Estimated by a model fitted to DFT

film of SrAg5(11-21) on Cu3Sn(100) by ML-estimated r²SCAN+rVV10 → work of separation 2.04 J m-2
CuPd(110)/NaTaO3(010) (orthorhombic perovskite type) interface by ML-estimated r²SCAN+rVV10 (remark: this method failed a lab check: a work of adhesion's change between two substrates) → work of separation 0.73 J m-2
film of K2MgH4(001) on CdTe(100) by ML-estimated r²SCAN+rVV10 → work of separation 0.45 J m-2
film of Ir(100) on Gd3BiO3(100) by ML-estimated r²SCAN+rVV10 (remark: this method failed a lab check: work of separation) → work of separation 3.28 J m-2
P63/mmc Ho(0001) on Cmcm ZrSi2(001) by ML-estimated r²SCAN+rVV10 → work of separation 3 J m-2
film of Na(111) on CaO2H2(0001) by ML-estimated r²SCAN+rVV10 (remark: this method failed a lab check: work of separation) → work of separation 0.45 J m-2
film of CrB4(001) on Nb6C5(11-1) by ML-estimated r²SCAN+rVV10 → work of separation 3.88 J m-2
film of TiB(101) on Sn2S3(001) by ML-estimated r²SCAN+rVV10 (remark: this method failed a lab check: work of separation) → work of separation 3.67 J m-2
film of KSmS2(0001) on BaSe3(100) by ML-estimated r²SCAN+rVV10 → work of separation 0.4 J m-2
film of TaN(10-11) (P-62m) on YSi(010) by ML-estimated r²SCAN+rVV10 → work of separation 2.24 J m-2
film of TaS3(10-1) on RbHoS2(10-14) by ML-estimated r²SCAN+rVV10 (remark: this method failed a lab check: work of separation) → work of separation 0.31 J m-2
film of ScAl3(100) on PdSb2(100) by ML-estimated r²SCAN+rVV10 → work of separation 1.7 J m-2
film of V2AlC(0001) on SiO2(001) (P4_12_12) by ML-estimated r²SCAN+rVV10 (remark: this method failed a lab check: work of separation) → work of separation 2.87 J m-2
R-3c CaCO3(0001) on Fd-3m C(111) by ML-estimated r²SCAN+rVV10 → work of separation 1.19 J m-2
film of NaLuS2(10-14) on NdScO3(101) by ML-estimated r²SCAN+rVV10 → work of separation 1.39 J m-2
P6/mmm ScB2(10-11) on Fm-3m TiN(100) by ML-estimated r²SCAN+rVV10 → work of separation 1.75 J m-2
film of BeTe(111)B on As2Te3(100) by ML-estimated r²SCAN+rVV10 → work of separation 0.14 J m-2
film of ZrN(100) on BaAgSb(10-10) by ML-estimated r²SCAN+rVV10 (remark: this method failed a lab check: work of separation) → work of separation 0.69 J m-2
film of hexagonal C(0001) on Ni(111) by ML-estimated r²SCAN+rVV10 → work of separation 0.67 J m-2
film of Ga(111) on bcc W(110) by ML-estimated r²SCAN+rVV10 → work of separation 3.57 J m-2
P4/mmm NbIr(101) on Pnma TiB(101) by ML-estimated r²SCAN+rVV10 → work of separation 4.46 J m-2
film of HoHg(100) on Sr3SiO(010) by ML-estimated r²SCAN+rVV10 (remark: this method failed a lab check: work of separation) → work of separation 1.77 J m-2
film of RbDyS2(0001) on NaBr(100) by ML-estimated r²SCAN+rVV10 → work of separation 0.17 J m-2
film of Ir3Si(110) on TlCl(100) by ML-estimated r²SCAN+rVV10 (remark: this method failed a lab check: work of separation) → work of separation 1.3 J m-2
P-3m1 PtTe2(0001) on R-3m Bi(0001) by ML-estimated r²SCAN+rVV10 → work of separation 0.41 J m-2
film of FeNi3(111) on Li2Se(111) by ML-estimated r²SCAN+rVV10 (remark: this method failed a lab check: work of separation) → work of separation 0.76 J m-2
film of MgSiAs2(001) on SiC(100) (F-43m) by ML-estimated r²SCAN+rVV10 → work of separation 3.43 J m-2
film of Ti6O(10-10) on TiO2(101) (I4_1/amd) by ML-estimated r²SCAN+rVV10 (remark: this method failed a lab check: work of separation) → work of separation 3.16 J m-2
Im-3m Fe(100) on Pnma NiSi(111) by ML-estimated r²SCAN+rVV10 → work of separation 4.36 J m-2
film of VRh3(110) on Gd2BiO2(103) by ML-estimated r²SCAN+rVV10 → work of separation 2.53 J m-2
film of Ag(100) on La2O2Se(0001) by ML-estimated r²SCAN+rVV10 (remark: this method failed a lab check: work of separation) → work of separation 0.73 J m-2
film of ZrTe(11-20) on Pd(100) by ML-estimated r²SCAN+rVV10 → work of separation 3.15 J m-2